# Learned estimates of DFT results for known or invented materials (not first-principles results)

AgCo2Sc4 in Cmcm was studied in ML-r²SCAN, where its interband part of Im ε(ω) at a photon energy of 1.5 eV equals 20.0.

Cu2Rh2Zn3 in R-3m was studied in ML-r²SCAN, where its interband part of Im ε(ω) at a photon energy of 1.5 eV equals 23.0.

Within ML-r²SCAN, Ir2Zn3Zr3 in P-62m is found to have an interband part of Im ε(ω) at a photon energy of 1.5 eV of 27.0.

AuIn19LaMg12Sr3 in P-4m2 was studied in ML-r²SCAN, where its interband part of Im ε(ω) at a photon energy of 1.5 eV equals 34.2.

Within ML-r²SCAN, AlGa2Pd9Au3 in P63/mmc is found to have an interband part of Im ε(ω) at a photon energy of 1.5 eV of 27.4.

Within ML-r²SCAN, AlAu2Mg in Fm-3m is found to have an interband part of Im ε(ω) at a photon energy of 1.5 eV of 28.7.

Y3Cu2In in P4/mmm was studied in ML-r²SCAN, where its interband part of Im ε(ω) at a photon energy of 1.5 eV equals 16.0.

SrPt3Ag4 in R-3m was studied in ML-r²SCAN, where its interband part of Im ε(ω) at a photon energy of 1.5 eV equals 21.2.

Cu2Pr2Zn3 in C2/m was studied in ML-r²SCAN, where its interband part of Im ε(ω) at a photon energy of 1.5 eV equals 26.1.

Within ML-r²SCAN, AlNbZn in P4/nmm is found to have an interband part of Im ε(ω) at a photon energy of 1.5 eV of 27.3.

In16Pd7Ti6 in Fm-3m was studied in ML-r²SCAN, where its interband part of Im ε(ω) at a photon energy of 1.5 eV equals 32.7.

Within ML-r²SCAN, Ag6Al2Ga3 in R-3m is found to have an interband part of Im ε(ω) at a photon energy of 1.5 eV of 24.5.